Estimates, from a fitted model

Columns: ML-estimated melting temperature [kelvin]; ML-estimated volume per atom V₀ [Å³ per atom]; ML-estimated Young's modulus [GPa]
Br₆Cl₄Cs₃NdSe is 860 34.6 16.9
CeKO₂ is 2058 17.75 111
Cs2PrCl5 is 1026 34.0 21.6
InNb₂O₇Yb is 1924 12.11 184
Cu₃S₄Sb₂Tl₃ is 769 23.1 42.8
SrZn is 889 31.7 30.6
Ir₄LaSi₁₂ is 1794 15.57 188
AlAu is 1170 16.86 118
CsNSeSi is 961 26.3 27.4